Estimated by a model fitted to DFT

Task: estimate the ML-r2SCAN+rVV10 result for cubic Co2FeAl(111) on a tetragonal In(101) substrate.
Answer: W_sep 2.4 J m-2

Q: What does ML-r2SCAN+rVV10 give for orthorhombic W2C(010) on a cubic Cu(111) substrate?
A: The W_sep is 4.03 J m-2.

Q: What does ML-r2SCAN+rVV10 give for cubic GaN(110) on a tetragonal PrOI(001) substrate?
A: The W_sep is 0.29 J m-2.

Task: estimate the ML-r2SCAN+rVV10 result for rhombohedral NiS(10-11) on a tetragonal TiAl(110) substrate.
Answer: W_sep 3.1 J m-2

Q: What does ML-r2SCAN+rVV10 give for Pm-3m TbMg(100) on I4/mmm BaO2(001) (remark: this method failed a lab check: work of separation)?
A: The W_sep is 6.22 J m-2.

Task: estimate the ML-r2SCAN+rVV10 result for Pm-3m PrCd(100) on I-42d CuGaSe2(101) (remark: this method failed a lab check: work of separation).
Answer: W_sep 2.41 J m-2

Task: estimate the ML-r2SCAN+rVV10 result for tetragonal Cu2CdGeSe4(001) on a tetragonal Ba2CaWO6(001) substrate.
Answer: W_sep 0.93 J m-2

Task: estimate the ML-r2SCAN+rVV10 result for cubic Ra(100) on a cubic Ca2Ta2O7(100) substrate (remark: this method failed a lab check: work of separation).
Answer: W_sep 1.13 J m-2

Q: What does ML-r2SCAN+rVV10 give for cubic YAg(110) on an orthorhombic MoO3(100) substrate (remark: this method failed a lab check: work of separation)?
A: The W_sep is 3.41 J m-2.

Task: estimate the ML-r2SCAN+rVV10 result for cubic KZnF3(100) on an orthorhombic Sr3As4(110) substrate.
Answer: W_sep 1.22 J m-2

Task: estimate the ML-r2SCAN+rVV10 result for cubic PbTe(110) on an orthorhombic GeSe(100) substrate.
Answer: W_sep 0.45 J m-2

Q: What does ML-r2SCAN+rVV10 give for orthorhombic Ru5Si3(110) on a cubic YB6(110) substrate?
A: The W_sep is 4.71 J m-2.